According to ML-r²SCAN, BaPtCd2 (#63) has a largest principal plasma frequency of 4.44 eV.